# Neural-network predictions for possibly hypothetical materials (not first-principles results)

ML-r2SCAN+rVV10 run on amorphous hafnium boron barium oxide (Hf0.52B0.37Ba0.11O1.705) (remark: a learned potential made the glass) finished: formation energy = -3.33 eV/atom
ML-r2SCAN+rVV10 run on SnInSiP (space group Pmn21) finished: G = 37.9 GPa
ML-r2SCAN+rVV10 run on NbI2 in bilayer form (remark: this method failed a lab check) finished: work of adhesion = 0.240 J/m²
ML-r2SCAN+rVV10 with HSE06 band edges run on ordered In0.2Al0.8Sb (space group Imm2), magnesium at the indium position (remark: further charges may be stable) finished: (0/−) charge transition level above the VBM = 0.02 eV